Sc20Al2Ga3N15 (I4cm); ML-r²SCAN; predicted VBM–CBM gap: 0.00 eV
cubic Mn$_{31}$Sr (No. 225); ML-r²SCAN; predicted VBM–CBM gap: 0.00 eV
monoclinic Ga$_{3}$O$_{3}$Sc (No. 11); ML-r²SCAN; predicted VBM–CBM gap: 0.00 eV
Hf2O3(CO2)3(CO3) (P21/c); ML-r²SCAN+rVV10; predicted VBM–CBM gap: 4.25 eV
tetragonal Ca$_{3}$CdSb$_{8}$Si$_{4}$ (No. 122); ML-r²SCAN; predicted VBM–CBM gap: 0.56 eV
Li2VO6 (Pbcn); ML-r²SCAN+U+rVV10; predicted VBM–CBM gap: 1.89 eV
triclinic Al$_{7}$GaGd$_{8}$O$_{24}$ (No. 2); ML-r²SCAN; predicted VBM–CBM gap: 4.84 eV
Ca3Y4Sn6As6Pd4 (Cmmm); ML-r²SCAN+rVV10; predicted VBM–CBM gap: 0.00 eV
monoclinic C$_{3}$CaMn$_{2}$ (No. 13); ML-r²SCAN; predicted VBM–CBM gap: 0.00 eV
monoclinic AgAs$_{2}$Mn$_{5}$ (No. 13); ML-r²SCAN+rVV10; predicted VBM–CBM gap: 0.00 eV
orthorhombic Hf$_{3}$I$_{2}$La$_{2}$O$_{8}$ (No. 60); ML-r²SCAN+rVV10; predicted VBM–CBM gap: 3.55 eV
tetragonal AlCrIrO$_{6}$ (No. 102); ML-r²SCAN+U; predicted VBM–CBM gap: 0.03 eV
LiVO3 (R-3); ML-r²SCAN+U; predicted VBM–CBM gap: 2.97 eV
Mg2Ni3O8 (C2/m); ML-r²SCAN+U; predicted VBM–CBM gap: 1.34 eV
hexagonal MgMnPd$_{14}$PtSb (No. 187); ML-r²SCAN; predicted VBM–CBM gap: 0.00 eV
Au1 La1 Mg9 Y3 (Amm2); ML-r²SCAN; predicted VBM–CBM gap: 0.00 eV